Provenance: each value below was estimated by a machine-learned model emulating the named method, and none was calculated or measured. Some random noise has been added.

Here the dopant segregation energy (positive if the dopant prefers the semiconductor interior to every interface site) for the Au/Si(110) interface with Fe at an interstitial site (remark: an idealized interface) is given by ML-r2SCAN as -0.9 eV.
System: polar orthorhombic HfO2 containing substitutional Co on the Hf site and H occupying one O site as nearest neighbours; functional: ML-HSE06; neutral-pair binding energy (positive when the pair is more stable than its separate neutral parts): about 1.6 eV.
Checked the ML-r2SCAN segregation energy per dopant atom for the C-on-Si substitution where WGe2 (MoSi2 type) meets Si(110) (remark: an idealized interface) and got -0.6 eV.
We report the ML-r2SCAN+rVV10 impurity-modified work of separation for Nb(110) in contact with baddeleyite-type HfO2(-111) across an interface containing 4.6e14 B atoms per square centimetre (remark: this method failed a lab check: a work of adhesion's change between two substrates) as about 1.8 J/m2.
If ML-HSE06 is used for Sc occupying one W site with Sb at a site normally held by W as its nearest neighbour in monolayer WSe2 (remark: all defects neutral), the resulting binding energy is 1.20 eV.
The ML-HSE06 number for the pair binding strength (energy by which the neutral pair lies below its separate neutral constituents) of one F atom in place of a host O atom and Te at a site normally held by O side by side in TiO2 (P42/mnm) is about -0.3 eV.
Density functional theory with ML-r2SCAN puts the dopant segregation energy (best interface site relative to the semiconductor interior, negative if the interface is preferred) for the Te_Si substitutional defect sitting between the Pd2Ge (Fe2P type) film and the SiGe(001) surface (remark: an idealized interface) at about -1.9 eV.
The short answer is that the ML-HSE06 binding energy (cost of moving the two defects far apart, all species neutral) for Br substituting for O as a nearest neighbour of a single Hf interstitial in rutile GeO2 is -0.7 eV.
Result for a complex of the As_P substitutional defect and Pd at an interstitial site at nearest-neighbour separation in InP (F-43m) (remark: all defects neutral), ML-HSE06 level, defect-defect binding energy: 0.60 eV.
The ML-HSE06 number for the cluster binding energy (isolated neutral vacancy and dopants minus the neutral cluster) of the Zn2Te2V cluster in Ge (Fd-3m) is 6.52 eV.
With ML-HSE06, the association energy (energy released on pairing, with all species neutral) for Be occupying one Ge site and the In-on-Ge substitution on neighbouring sites in SiGe, ordered as zinc blende (the real alloy is random) is 0.8 eV.
